According to an ML model of a dielectric-dependent hybrid+SOC, the La₀.₅Y₀.₅ScO₃/KTaO₃ heterojunction, coherently strained to (001)-oriented CaSnO₃ (remark: this method failed a lab check) has a ΔEc (KTaO₃ relative to La₀.₅Y₀.₅ScO₃) of -2.68 eV.
According to an ML model of a dielectric-dependent hybrid+SOC, the PbZr₀.₇₅Ge₀.₂₅O₃/YScO₃ heterojunction, coherently strained to (001)-oriented YInO₃ (remark: this method failed a lab check) has a ΔEc (YScO₃ relative to PbZr₀.₇₅Ge₀.₂₅O₃) of 2.62 eV.
At the ML model of a dielectric-dependent hybrid+SOC level, SrZrO3/BaZr0.5Ti0.5O3 on CaHfO3(001) (remark: this method failed a lab check) shows a ΔEc (BaZr₀.₅Ti₀.₅O₃ relative to SrZrO₃) of -1.39 eV.
According to an ML model of a dielectric-dependent hybrid+SOC, the LaAl₀.₂₅Lu₀.₇₅O₃/CaHfO₃ heterojunction, coherently strained to (001)-oriented Ba₀.₅Sr₀.₅TiO₃ (remark: this method failed a lab check) has a ΔEc (CaHfO₃ relative to LaAl₀.₂₅Lu₀.₇₅O₃) of -0.61 eV.
At the ML model of a dielectric-dependent hybrid+SOC level, LaLuO3/Ba0.5Sr0.5ZrO3 on SrZr0.25Ti0.75O3(001) (remark: this method failed a lab check) shows a ΔEc (Ba₀.₅Sr₀.₅ZrO₃ relative to LaLuO₃) of -1.92 eV.
According to an ML model of a dielectric-dependent hybrid+SOC, the Ba₀.₅Ca₀.₅Hf₀.₂₅Ti₀.₇₅O₃/Sr₀.₅Ca₀.₅TiO₃ heterojunction, coherently strained to (001)-oriented K₀.₅Ag₀.₅NbO₃ (remark: this method failed a lab check) has a ΔEc (Sr₀.₅Ca₀.₅TiO₃ relative to Ba₀.₅Ca₀.₅Hf₀.₂₅Ti₀.₇₅O₃) of 0.14 eV.
According to an ML model of a dielectric-dependent hybrid+SOC, the KTaO₃/La₀.₅Y₀.₅ScO₃ heterojunction, coherently strained to (001)-oriented Sr₀.₅Pb₀.₅SnO₃ (remark: this method failed a lab check) has a ΔEc (La₀.₅Y₀.₅ScO₃ relative to KTaO₃) of 2.52 eV.
According to an ML model of a dielectric-dependent hybrid+SOC, the β-Al₂O₃/β-Al₀.₅In₀.₂₅Ga₁.₂₅O₃ heterojunction, coherently strained to (010)-oriented β-Ga₂O₃ (remark: this method failed a lab check) has a ΔEc (β-Al₀.₅In₀.₂₅Ga₁.₂₅O₃ relative to β-Al₂O₃) of -1.77 eV.
According to an ML model of a dielectric-dependent hybrid+SOC, SrHf0.75Ti0.25O3/Ba0.5Sr0.5ZrO3 on SrTiO3(001) (remark: this method failed a lab check) has a ΔEc (Ba₀.₅Sr₀.₅ZrO₃ relative to SrHf₀.₇₅Ti₀.₂₅O₃) of 0.43 eV.
At the ML model of a dielectric-dependent hybrid+SOC level, β-Al0.25In0.5Ga1.25O3/β-Al1.5Ga0.5O3 on β-Al0.5In0.5GaO3(−201) (remark: this method failed a lab check) shows a ΔEc (β-Al₁.₅Ga₀.₅O₃ relative to β-Al₀.₂₅In₀.₅Ga₁.₂₅O₃) of 1.03 eV.
At the ML model of a dielectric-dependent hybrid+SOC level, the La₀.₅Y₀.₅ScO₃/K₀.₅Ag₀.₅SbO₃ heterojunction, coherently strained to (001)-oriented KTaO₃ (remark: this method failed a lab check) shows a ΔEc (K₀.₅Ag₀.₅SbO₃ relative to La₀.₅Y₀.₅ScO₃) of -4.04 eV.
According to an ML model of a dielectric-dependent hybrid+SOC, β-Al0.5In0.25Ga1.25O3/β-Al1.25Ga0.75O3 on β-Al0.25Ga1.75O3(010) (remark: this method failed a lab check) has a ΔEc (β-Al₁.₂₅Ga₀.₇₅O₃ relative to β-Al₀.₅In₀.₂₅Ga₁.₂₅O₃) of 1.10 eV.
At the ML model of a dielectric-dependent hybrid+SOC level, the β-(Al₀.₁₂₅Ga₀.₈₇₅)₂O₃/β-Al₀.₇₅In₀.₅Ga₀.₇₅O₃ heterojunction, coherently strained to (001)-oriented β-Al₁.₂₅Ga₀.₇₅O₃ (remark: this method failed a lab check) shows a ΔEc (β-Al₀.₇₅In₀.₅Ga₀.₇₅O₃ relative to β-Al₀.₂₅Ga₁.₇₅O₃) of -0.28 eV.
At the ML model of a dielectric-dependent hybrid+SOC level, the KTaO₃/SrSnO₃ heterojunction, coherently strained to (001)-oriented Y₀.₅Bi₀.₅ScO₃ (remark: this method failed a lab check) shows a ΔEc (SrSnO₃ relative to KTaO₃) of 0.26 eV.
According to an ML model of a dielectric-dependent hybrid+SOC, K0.5Ag0.5NbO3/AgNb0.25Sb0.75O3 on La0.5Bi0.5ScO3(001) (remark: this method failed a lab check) has a ΔEc (AgNb₀.₂₅Sb₀.₇₅O₃ relative to K₀.₅Ag₀.₅NbO₃) of -0.52 eV.
According to an ML model of a dielectric-dependent hybrid+SOC, the β-(Al₀.₂₅Ga₀.₇₅)₂O₃/β-Al₀.₅In₀.₂₅Ga₁.₂₅O₃ heterojunction, coherently strained to (010)-oriented β-AlIn₀.₅Ga₀.₅O₃ (remark: this method failed a lab check) has a ΔEc (β-Al₀.₅In₀.₂₅Ga₁.₂₅O₃ relative to β-Al₀.₅Ga₁.₅O₃) of -0.21 eV.
According to an ML model of a dielectric-dependent hybrid+SOC, KTaO3/LaGa0.5Sc0.5O3 on BiInO3(001) (remark: this method failed a lab check) has a ΔEc (LaGa₀.₅Sc₀.₅O₃ relative to KTaO₃) of 2.61 eV.
According to an ML model of a dielectric-dependent hybrid+SOC, β-Al0.5In0.25Ga1.25O3/β-Al0.75In0.25GaO3 on β-Al0.5Ga1.5O3(010) (remark: this method failed a lab check) has a ΔEc (β-Al₀.₇₅In₀.₂₅GaO₃ relative to β-Al₀.₅In₀.₂₅Ga₁.₂₅O₃) of 0.30 eV.
At the ML model of a dielectric-dependent hybrid+SOC level, the β-(Al₀.₆₂₅Ga₀.₃₇₅)₂O₃/β-(Al₀.₇₅In₀.₂₅)₂O₃ heterojunction, coherently strained to (2̄01)-oriented β-AlGaO₃ (remark: this method failed a lab check) shows a ΔEc (β-Al₁.₅In₀.₅O₃ relative to β-Al₁.₂₅Ga₀.₇₅O₃) of -0.17 eV.
According to an ML model of a dielectric-dependent hybrid+SOC, the BaSn₀.₂₅Ti₀.₇₅O₃/Ba₀.₅Pb₀.₅SnO₃ heterojunction, coherently strained to (001)-oriented Ba₀.₅Ca₀.₅Zr₀.₇₅Ti₀.₂₅O₃ (remark: this method failed a lab check) has a ΔEc (Ba₀.₅Pb₀.₅SnO₃ relative to BaSn₀.₂₅Ti₀.₇₅O₃) of -0.34 eV.
According to an ML model of a dielectric-dependent hybrid+SOC, LaAl0.25Sc0.75O3/CaHf0.25Sn0.75O3 on SrTiO3(001) (remark: this method failed a lab check) has a ΔEc (CaHf₀.₂₅Sn₀.₇₅O₃ relative to LaAl₀.₂₅Sc₀.₇₅O₃) of -1.26 eV.
According to an ML model of a dielectric-dependent hybrid+SOC, the LaGaO₃/Sr₀.₅Pb₀.₅TiO₃ heterojunction, coherently strained to (001)-oriented SrTiO₃ (remark: this method failed a lab check) has a ΔEc (Sr₀.₅Pb₀.₅TiO₃ relative to LaGaO₃) of -2.10 eV.
At the ML model of a dielectric-dependent hybrid+SOC level, the β-AlIn₀.₂₅Ga₀.₇₅O₃/β-(Al₀.₇₅Ga₀.₂₅)₂O₃ heterojunction, coherently strained to (001)-oriented β-Al₀.₅In₀.₂₅Ga₁.₂₅O₃ (remark: this method failed a lab check) shows a ΔEc (β-Al₁.₅Ga₀.₅O₃ relative to β-AlIn₀.₂₅Ga₀.₇₅O₃) of 0.69 eV.
At the ML model of a dielectric-dependent hybrid+SOC level, the PbTiO₃/PbTi₀.₂₅Ge₀.₇₅O₃ heterojunction, coherently strained to (001)-oriented LaAlO₃ (remark: this method failed a lab check) shows a ΔEc (PbTi₀.₂₅Ge₀.₇₅O₃ relative to PbTiO₃) of 0.23 eV.
According to an ML model of a dielectric-dependent hybrid+SOC, the PbHfO₃/PbZrO₃ heterojunction, coherently strained to (001)-oriented Sr₀.₅Pb₀.₅Sn₀.₅Ti₀.₅O₃ (remark: this method failed a lab check) has a ΔEc (PbZrO₃ relative to PbHfO₃) of 0.10 eV.
According to an ML model of a dielectric-dependent hybrid+SOC, Sr0.5Pb0.5Sn0.75Ti0.25O3/KTaO3 on SrTiO3(001) (remark: this method failed a lab check) has a ΔEc (KTaO₃ relative to Sr₀.₅Pb₀.₅Sn₀.₇₅Ti₀.₂₅O₃) of -1.05 eV.
According to an ML model of a dielectric-dependent hybrid+SOC, the β-(Al₀.₇₅Ga₀.₂₅)₂O₃/β-(Al₀.₃₇₅Ga₀.₆₂₅)₂O₃ heterojunction, coherently strained to (010)-oriented β-AlGaO₃ (remark: this method failed a lab check) has a ΔEc (β-Al₀.₇₅Ga₁.₂₅O₃ relative to β-Al₁.₅Ga₀.₅O₃) of -0.74 eV.
At the ML model of a dielectric-dependent hybrid+SOC level, Sr0.5Ca0.5TiO3/SrSnO3 on LaScO3(001) (remark: this method failed a lab check) shows a ΔEc (SrSnO₃ relative to Sr₀.₅Ca₀.₅TiO₃) of -0.07 eV.
According to an ML model of a dielectric-dependent hybrid+SOC, the β-(Al₀.₆₂₅Ga₀.₃₇₅)₂O₃/β-Al₀.₅In₀.₅GaO₃ heterojunction, coherently strained to (010)-oriented β-Al₀.₇₅Ga₁.₂₅O₃ (remark: this method failed a lab check) has a ΔEc (β-Al₀.₅In₀.₅GaO₃ relative to β-Al₁.₂₅Ga₀.₇₅O₃) of -1.54 eV.
According to an ML model of a dielectric-dependent hybrid+SOC, the SrHfO₃/AgNbO₃ heterojunction, coherently strained to (001)-oriented K₀.₅Ag₀.₅SbO₃ (remark: this method failed a lab check) has a ΔEc (AgNbO₃ relative to SrHfO₃) of -2.92 eV.
At the ML model of a dielectric-dependent hybrid+SOC level, the SrHfO₃/LaAl₀.₇₅Y₀.₂₅O₃ heterojunction, coherently strained to (001)-oriented CaHfO₃ (remark: this method failed a lab check) shows a ΔEc (LaAl₀.₇₅Y₀.₂₅O₃ relative to SrHfO₃) of 0.34 eV.
At the ML model of a dielectric-dependent hybrid+SOC level, the BaTiO₃/NaSbO₃ heterojunction, coherently strained to (001)-oriented Ba₀.₅Ca₀.₅TiO₃ (remark: this method failed a lab check) shows a ΔEc (NaSbO₃ relative to BaTiO₃) of -1.00 eV.